Machine-learning estimates, not calculations

Compound; Symmetry; System; Theory; Remark; Result
m-hafnium oxide; -; nearest-neighbor Ba(Hf)–Ni(i) pair; ML-estimated HSE06; shallow levels aren't counted; (2+/+) level's depth below the conduction band minimum 4.81 eV
SiC; P63mc; As migration by the interstitial mechanism, 4H, charge -1; ML-predicted HSE06; -; migration barrier 1.85 eV
alpha-alumina; R-3c; nearest-neighbor Na(Al)–Y(Al) pair; surrogate HSE06; shallow levels aren't counted; (2+/+) level relative to the valence band maximum 0.34 eV
diamond cubic silicon; -; nearest-neighbor Se(Si)–Fe(i) pair; ML-predicted HSE06; -; complex binding energy for Se(Si)^{+} + Fe(i)^{+} -> (Se(Si)–Fe(i))^{2+} (positive if bound) 0.16 eV